Machine-learning estimates for known or invented materials (not first-principles results):

| crystal | space group | theory | remark | d ln M/d ln V |
|---|---|---|---|---|
| ErCr4Ga8 | I4/mmm | ML-r2SCAN meta-GGA | 4f moments left out | 1.0 |